LaSc2Ag4Al (R-3m)
functional: ML-r²SCAN
estimated E_gap: 0.0 eV